# Output of a DFT surrogate for known or invented materials (not calculations)

compound  space group  method  remark  result
Ca3In2N4  Pnnm  ML-r2SCAN+rVV10  -  B_0 98 GPa
amorphous Zr86Si14 oxide  -  ML-r2SCAN  a learned potential made the glass  static dielectric constant 20.5